Surrogate-model predictions

TaS3(10-2) on Pt2Si(112) / ML-predicted r2SCAN+rVV10 / ideal work of separation (W_sep): 0.74 J m⁻²
P-6m2 WC(10-10) on C2/m CoGe(100) / ML-predicted r2SCAN+rVV10 / ideal work of separation (W_sep): 3.61 J m⁻²
Fe(110) on Ag3Sn(100) / ML-predicted r2SCAN+rVV10 / ideal work of separation (W_sep): 2.78 J m⁻²
MoP(10-11) on ZrSi2(021) / ML-predicted r2SCAN+rVV10 / ideal work of separation (W_sep): 3.02 J m⁻²
P63/mmc Ho(10-10) on R-3m NaErS2(0001) / ML-predicted r2SCAN+rVV10 (remark: this method failed a lab check: work of separation) / ideal work of separation (W_sep): 1.26 J m⁻²
Sc4C3(110) on Y2Ti2O7(110) / ML-predicted r2SCAN+rVV10 / ideal work of separation (W_sep): 2.09 J m⁻²
Ta3B2(100) on ZrGeO4(112) / ML-predicted r2SCAN+rVV10 (remark: this method failed a lab check: work of separation) / ideal work of separation (W_sep): 3.39 J m⁻²
IrGe(001) on PrMg(100) / ML-predicted r2SCAN+rVV10 / ideal work of separation (W_sep): 3.42 J m⁻²